amorphous Ga2O3-Li2O-B2O3-Lu2O3 (23 mol% Li2O, 23 mol% B2O3 and 4 mol% Lu2O3, balance Ga2O3)
functional: ML-r2SCAN with HSE06's shift
remark: a learned potential made the glass; this method failed a lab check
estimated optical gap E_opt from Tauc extrapolation: 4.29 eV